Properties predicted by machine learning for possibly hypothetical materials (not first-principles results)

| Crystal | Symmetry | System | Theory | Remark | Defect formation energy E^f for a mid-gap Fermi level [eV] |
|---|---|---|---|---|---|
| hexagonal AlZnLa3S7 | P6_3 | Zr atom occupying a La lattice site, in the growth environment that most promotes this defect | ML-r2SCAN with HSE06 band edges | further charges may be stable | 1.02 |